Estimates for ideal, clean interfaces

Cmcm LaRh(001) on P21/m ZrTe3(001) by ML-predicted r2SCAN+rVV10 → interfacial work of separation 1.59 J/m²
Pm-3m RbGeI3(110) on R-3m Ba3Nb2O8(01-12) by ML-predicted r2SCAN+rVV10 → interfacial work of separation 0.55 J/m²
orthorhombic HfSi(210) grown on orthorhombic ZnSiN2(010) by ML-predicted r2SCAN+rVV10 (remark: this method failed a lab check: work of separation) → interfacial work of separation 2.4 J/m²
orthorhombic NiSi(111) grown on hexagonal TaS2(0001) by ML-predicted r2SCAN+rVV10 → interfacial work of separation 1.7 J/m²
tetragonal CuInSe2(110) grown on orthorhombic BiInO3(010) by ML-predicted r2SCAN+rVV10 → interfacial work of separation 1.07 J/m²
Fd-3m LiZn(100) on P42/mnm CrO2(100) by ML-predicted r2SCAN+rVV10 → interfacial work of separation 2.34 J/m²
cubic Y2C3(100) grown on cubic SrS(100) by ML-predicted r2SCAN+rVV10 (remark: this method failed a lab check: work of separation) → interfacial work of separation 0.78 J/m²
cubic V(100) grown on tetragonal ZnGeP2(110) by ML-predicted r2SCAN+rVV10 (remark: this method failed a lab check: work of separation) → interfacial work of separation 3.71 J/m²
I4/mcm Fe2B(211) on Im-3m Nb(110) by ML-predicted r2SCAN+rVV10 → interfacial work of separation 4.96 J/m²
monoclinic Pd7Se2(001) grown on cubic YN(100) by ML-predicted r2SCAN+rVV10 (remark: this method failed a lab check: work of separation) → interfacial work of separation 1.83 J/m²
hexagonal Pt2Ge(10-10) grown on orthorhombic PdGe(111) by ML-predicted r2SCAN+rVV10 → interfacial work of separation 2.81 J/m²
Pm-3m YPt3(100) on P-3m1 La2O3(0001) by ML-predicted r2SCAN+rVV10 (remark: this method failed a lab check: work of separation) → interfacial work of separation 1.33 J/m²